Approximate values from a learned model for real and hypothetical materials (not first-principles results):

When the Cu3Sn(001)/LaOS(201) interface is calculated with ML-r²SCAN+rVV10 (remark: this method failed a lab check), the ideal work of separation (W_sep) is 0.88 J/m². When the SrMg2As2(0001)/copper(110) interface, fit 3 is calculated with ML-r²SCAN+rVV10 (remark: this method failed a lab check), the ideal work of separation (W_sep) is 1.83 J/m². When the titanium(10-11)/cubic cadmium selenide (110) interface is calculated with ML-r²SCAN+rVV10 (remark: this method failed a lab check), the ideal work of separation (W_sep) is 2.32 J/m². When P-3m1 Ge2Sb2Te5(0001) on Pcca BiGaO3(100), fit 2 is calculated with ML-r²SCAN+rVV10 (remark: this method failed a lab check), the ideal work of separation (W_sep) is 0.34 J/m². When the strontium hydride bromide (001)/cubic lead titanate (110) interface is calculated with ML-r²SCAN+rVV10 (remark: this method failed a lab check), the ideal work of separation (W_sep) is 0.42 J/m². When the platinum(111)/platinum(II) sulfide (110) interface is calculated with ML-r²SCAN+rVV10 (remark: this method failed a lab check), the ideal work of separation (W_sep) is 2.28 J/m². When the ThCu2P2(0001)/hexagonal cadmium sulfide (10-10) interface is calculated with ML-r²SCAN+rVV10 (remark: this method failed a lab check), the ideal work of separation (W_sep) is 0.76 J/m². When the zinc oxide (10-10)/SnAsSe(001) [Pnna] interface is calculated with ML-r²SCAN+rVV10 (remark: this method failed a lab check), the ideal work of separation (W_sep) is 0.54 J/m². When the AlTi4N3(0001)/Ta2Se(001) interface is calculated with ML-r²SCAN+rVV10 (remark: this method failed a lab check), the ideal work of separation (W_sep) is 2.06 J/m². When P-3m1 Ta2C(0001) on Fd-3m NdMg2(110), fit 3 is calculated with ML-r²SCAN+rVV10 (remark: this method failed a lab check), the ideal work of separation (W_sep) is 2.95 J/m². We ran ML-r²SCAN+rVV10 on Fm-3m Co2MnAl(100) on Pnma BaCu2S2(001) (remark: this method failed a lab check) and found that its ideal work of separation (W_sep) is 2.81 J/m². We ran ML-r²SCAN+rVV10 on the TiRu(100)/RuGa2(111) interface, fit 2 (remark: this method failed a lab check) and found that its ideal work of separation (W_sep) is 4.27 J/m². When the strontium nitride bromide (10-14)/copper vanadium selenide (110) interface, fit 2 is calculated with ML-r²SCAN+rVV10 (remark: this method failed a lab check), the ideal work of separation (W_sep) is 0.96 J/m². When the SrMg2Bi2(0001)/Ti3Se4(10-10) interface is calculated with ML-r²SCAN+rVV10 (remark: this method failed a lab check), the ideal work of separation (W_sep) is 1.05 J/m². When the zinc oxide (11-20)/BaAu2P4(001) interface is calculated with ML-r²SCAN+rVV10 (remark: this method failed a lab check), the ideal work of separation (W_sep) is 1.18 J/m². We ran ML-r²SCAN+rVV10 on the Ti5Se4(110)/tin selenide (100) [Pnma] interface (remark: this method failed a lab check) and found that its ideal work of separation (W_sep) is 0.54 J/m². We ran ML-r²SCAN+rVV10 on the iron(110)/barium orthostannate (001) interface (remark: this method failed a lab check) and found that its ideal work of separation (W_sep) is 0.91 J/m². We ran ML-r²SCAN+rVV10 on the PtSb(10-10)/SiC2N4(111) interface (remark: this method failed a lab check) and found that its ideal work of separation (W_sep) is 0.74 J/m². We ran ML-r²SCAN+rVV10 on the monoclinic alumina(100)/Cu2HgSiSe4(010) interface (remark: this method failed a lab check) and found that its ideal work of separation (W_sep) is 0.30 J/m². When the scandium arsenide (100)/YPd3(110) interface is calculated with ML-r²SCAN+rVV10 (remark: this method failed a lab check), the ideal work of separation (W_sep) is 2.36 J/m². When the CuMnAs(001)/tantalum dioxide (110) interface is calculated with ML-r²SCAN+rVV10 (remark: this method failed a lab check), the ideal work of separation (W_sep) is 1.73 J/m². When the sodium oxide (110)/strontium nitride bromide (10-14) interface is calculated with ML-r²SCAN+rVV10 (remark: this method failed a lab check), the ideal work of separation (W_sep) is 0.71 J/m². When the thallium(I) oxide (0001)/barium aluminate (0001) interface, fit 2 is calculated with ML-r²SCAN+rVV10 (remark: this method failed a lab check), the ideal work of separation (W_sep) is 0.44 J/m². We ran ML-r²SCAN+rVV10 on P-3m1 La2O3(0001) on P6/mmm SrPd5(10-10) (remark: this method failed a lab check) and found that its ideal work of separation (W_sep) is 1.33 J/m². We ran ML-r²SCAN+rVV10 on the barium selenide (100)/silver indium sulfide (110) interface (remark: this method failed a lab check) and found that its ideal work of separation (W_sep) is 0.53 J/m². We ran ML-r²SCAN+rVV10 on the Ta5N6(10-10)/Pd7Se4(010) interface (remark: this method failed a lab check) and found that its ideal work of separation (W_sep) is 3.31 J/m². When the lead iodide (0001) [4H polytype]/gallium arsenide (110) interface, fit 4 is calculated with ML-r²SCAN+rVV10 (remark: this method failed a lab check), the ideal work of separation (W_sep) is 0.19 J/m². We ran ML-r²SCAN+rVV10 on P63/mmc Nb4AlC3(0001) on Fm-3m ZrN(100) (remark: this method failed a lab check) and found that its ideal work of separation (W_sep) is 2.68 J/m². We ran ML-r²SCAN+rVV10 on the antimony telluride (0001)/palladium tetrafluoride (110) interface (remark: this method failed a lab check) and found that its ideal work of separation (W_sep) is 1.21 J/m². We ran ML-r²SCAN+rVV10 on P63/mmc BN(0001) on I4mm Pb2ZrTiO6(110) [perovskite (100)] (remark: this method failed a lab check) and found that its ideal work of separation (W_sep) is 0.49 J/m². When the cubic carbon(100)/indium monoselenide (0001) [P-6m2] interface is calculated with ML-r²SCAN+rVV10 (remark: this method failed a lab check), the ideal work of separation (W_sep) is 0.32 J/m². We ran ML-r²SCAN+rVV10 on the cubic gallium nitride (110)/sodium bromide (100) interface, fit 2 (remark: this method failed a lab check) and found that its ideal work of separation (W_sep) is 0.48 J/m².